compound & space group & system & theory & remark & result \\
\hline
Al$_{0.6875}$Ga$_{0.3125}$P$_{0.625}$Sb$_{0.375}$/Zn$_{0.75}$Cd$_{0.25}$Se on a (110) Ge substrate & - & - & ML-HSE06+SOC & this method failed a lab check & valence band lineup (Al$_{0.6875}$Ga$_{0.3125}$P$_{0.625}$Sb$_{0.375}$ measured from Zn$_{0.75}$Cd$_{0.25}$Se) 0.95 eV \\
NbSi$_2$ & #180 & (22-43) face & ML-r2SCAN & - & WF 4.39 eV \\